Learned estimates of DFT results for possibly hypothetical materials (not calculations)

| Compound | Symmetry | System | Theory | Remark | Result |
|---|---|---|---|---|---|
| Ba₄La₃AlSe₁₀ | Cm | - | ML-r²SCAN | - | valence-band hole effective mass 1.33 mₑ |
| α-Ti₃AlC₂(0001)/tetragonal SnF₄(001) Schottky contact | - | - | ML-r2SCAN+rVV10 with HSE06 band edges | this method failed a lab check | electron injection barrier 0.03 eV |
| interface between Zr₃Si₂ and InGaAs₂(001) | - | - | ML-r2SCAN with HSE06 band edges | this method failed a lab check | electron injection barrier -0.08 eV |
| interface between Nb₃Ga and CdTe(110) | - | - | ML-r²SCAN | - | interface energy E_int 0.83 J m-2 |
| KC3O4N3 | C2/m | interstitial H | ML-HSE06 | further charges may be stable | trap level Et − Ev (+/0) 0.65 eV |
| Ca₄ZnO₅(111̄) slab | C2/m | - | ML-r²SCAN | - | ionisation energy 4.33 eV |
| Cu₃VOTe₃ | Pc | native tellurium interstitial, in the growth that favours it most | ML-r2SCAN with HSE06 band edges | further charges may be stable | energy of defect formation with the Fermi level at the gap centre 2.14 eV |
| GaAs₁₋ₓSbₓ (x = 0.625)/In₀.₃₇₅Al₀.₆₂₅As₀.₄₃₇₅Sb₀.₅₆₂₅ heterostructure, pseudomorphic on In₀.₆₂₅Al₀.₃₇₅As(001) | - | - | ML-HSE06 + SOC | this method failed a lab check | valence band offset of GaAs₀.₃₇₅Sb₀.₆₂₅ with respect to In₀.₃₇₅Al₀.₆₂₅As₀.₄₃₇₅Sb₀.₅₆₂₅ 0.20 eV |
| FrTl₂TcCl₇ | R3m | - | ML-r2SCAN+rVV10 | without LO-TO splitting | highest phonon wavenumber at q = 0 (without LO–TO splitting) 337 cm⁻¹ |
| monolayer PdSe2 on Cu(110) | - | - | ML-r2SCAN+rVV10 | - | unrelaxed separation energy per unit area 1.90 J m-2 |
| KSrAs | P4/nmm | (001) surface | ML-r2SCAN+rVV10 | - | ionisation energy 2.46 eV |
| In(101)–IrO₂(100) (rutile type) interface | - | - | ML-r2SCAN+rVV10 | this method failed a lab check | interface separation energy 2.54 J m-2 |
| Pt(001)–Si-terminated La₂SiO₅(010) (X1 oxyorthosilicate type) interface | - | - | ML-r2SCAN+rVV10 with HSE06 band edges | - | electron injection barrier 3.15 eV |
| CaGa₂O₄(001) slab | P2₁ | - | ML-r²SCAN | - | surface energy per unit area 1.22 J m-2 |
| Al3InFe16Ge4 | F-43m | - | ML-r²SCAN | - | shear modulus μ 55 GPa |
| Tb2GeSi | Amm2 | - | ML-r²SCAN | - | shear modulus μ 64 GPa |